Sr₂VN₃ in C2/c, Mo at the vanadium position (Mo_V)
functional: ML-DD-RSH-CAM
remark: further charges may be stable
(+/0) defect level above the top of the valence band: 2.4 eV

Cu2Ga2SeS3 in C2, Mg on Cu's site
functional: ML-HSE06
remark: further charges may be stable
(+/0) defect level above the top of the valence band: 1.9 eV

a-SiO₂/a-HfO₂ (oxide layer: 75% Tb + 25% Li)
functional: ML-r²SCAN
remark: a learned potential made the glass; this method failed a lab check; the HfO2 is largely crystalline
V_th shift: -0.59 V

Zn₅Te₃Se₂ in P4̄m2
functional: ML-r²SCAN+rVV10
electron band mass: 0.14 m_e

Pd₂Pt₈Au in C2/m
functional: ML-r²SCAN
ω_p: 4.6 eV

AlAs₀.₇₅P₀.₂₅/ZnS₀.₆₂₅Te₀.₃₇₅ heterojunction, (001) orientation, at the in-plane lattice constant of GaAs
functional: ML-HSE06 + spin-orbit coupling
remark: this method failed a lab check
valence band offset of AlAs₀.₇₅P₀.₂₅ with respect to ZnS₀.₆₂₅Te₀.₃₇₅: -0.1 eV

BiSb₂S₅ in C2/m
functional: ML-r²SCAN+rVV10
electron band mass: 0.3 m_e

Mg₆Ni₂In in Immm, neutral In vacancy (V_In), In-rich
functional: ML-r²SCAN
formation energy E_f: 1.2 eV